compound, symmetry, system, functional, remark, ionization energy [eV]
Rb₂SiH₄ (101) surface, #136, from the bulk band edges, ML-HSE, -, 4.06
BaNiCa2S4, Cm, "(001) surface, from the bulk band edges", ML-HSE, -, 3.93
β-KCeF₄ (100) surface, -, from the bulk band edges, ML-HSE, -, 5.09
CoLa₇Cl₁₂ (112̄0) surface, #148, from the bulk band edges, ML-r²SCAN, -, 3.39
NdCuOTe, P4/nmm, "(102) surface, from the bulk band edges", ML-r²SCAN, 4f levels left out, 4.04
Ag2Se, Cmcm, "(102) surface, from the bulk band edges", ML-HSE, -, 5.77
InSbTe, Pm, "(100) surface, from the bulk band edges", ML-r²SCAN, -, 5.01
AgScGeSe3, P4122, "(110) surface, from the bulk band edges", ML-r²SCAN, -, 5.13
TiTeO₃ (110) surface, #76, from the bulk band edges, ML-r²SCAN, -, 5.36
Mg₃C₃At₂ (001) surface, #63, from the bulk band edges, ML-HSE, -, 5.47
MgTiIrAl (211) surface, #216, from the bulk band edges, ML-r²SCAN, -, 3.87
iridium sesquisulfide (112̄0) surface, #167, from the bulk band edges, ML-r²SCAN, -, 5.76
Cu2SiO3, C2/c, "(010) surface, from the bulk band edges", ML-r²SCAN, -, 5.23
Ni₃Mo₂O₈(SeO₃), #2, "(010) surface, from the bulk band edges", ML-r²SCAN+U, -, 6.98
Cr₃RuO₆ (102̄) surface, #5, from the bulk band edges, ML-HSE, -, 5.74
SnOS (001) surface, #129, from the bulk band edges, ML-r²SCAN, -, 6.81